Rough figures, taken from calculations and perturbed at random

approximate HSE06 hybrid DFT run on HfO₂ [Pca2₁], C-Ti pair (CO–TiHf) finished: binding energy of the complex ((C(O)-Ti(Hf))⁴⁻ from C(O)²⁻ + Ti(Hf)²⁻, energy released on pairing) = -0.98 eV
approximate HSE06 hybrid DFT run on 4H-SiC [P63mc], O on C's site next to interstitial F finished: binding energy of the complex (n-type limit, E_F = E_c, energy released on pairing) = 1.55 eV